Rough figures, taken from calculations and perturbed at random

approximate HSE06 gives B on Si's site next to C on O's site in alpha-quartz SiO2 (P3221) a transition level ε(0/-1) measured from the VBM of 4.8 eV. approximate HSE06 gives the La–Sn complex (La(Hf)–Sn(Hf)) in baddeleyite-type HfO₂ (remark: the host may rearrange around La_Hf–Sn_Hf(+1)) a transition level ε(+2/+1) measured from the VBM of 0.39 eV. approximate HSE06 predicts that a gallium–oxygen divacancy (V(Ga)–V(O)) in beta-Ga₂O₃ (C2/m) (remark: v_Ga–v_O can rearrange into a lower defect; at or just beyond a band edge in HSE06) has a transition level ε(-1/-3) measured from the VBM of 4.41 eV. approximate HSE06 predicts that the C–vacancy complex (C(Si)–V(Si)) in 4H-SiC (P6₃mc) (remark: C_Si–v_Si can rearrange into a lower defect) has a transition level ε(0/-1) measured from the VBM of 1.3 eV. approximate HSE06 gives the La–W complex (La(Hf)–W(Hf)) in monoclinic ordered Hf₀.₅Zr₀.₅O₂ (Pc) (an ordered alloy) a transition level ε(0/-1) measured from the VBM of 3.84 eV. approximate HSE06 gives the Mg–N complex (Mg(Al)–N(O)) in alpha-Al₂O₃ (R-3c) a transition level ε(+1/0) measured from the VBM of 2.04 eV. approximate HSE06 gives an oxygen divacancy (V(O)–V(O)) in monoclinic ZrO₂ (P2₁/c) a transition level ε(+4/+3) measured from the VBM of 3.18 eV. approximate HSE06 gives Al on Ge's site next to a vacancy of O in alpha-quartz GeO2 (P3121) a transition level ε(+1/0) measured from the VBM of 3.7 eV. approximate HSE06 predicts that the Be–Li complex (Be(Ga)–Li(Ga)) in α-GaN (remark: the host may rearrange around Be_Ga–Li_Ga(+1); the host may rearrange around Be_Ga–Li_Ga(0)) has a transition level ε(+1/0) measured from the VBM of 0.59 eV. approximate HSE06 predicts that a divacancy (V2) (V(Si)–V(Si)) in c-Si has a transition level ε(0/-1) measured from the VBM of 0.73 eV.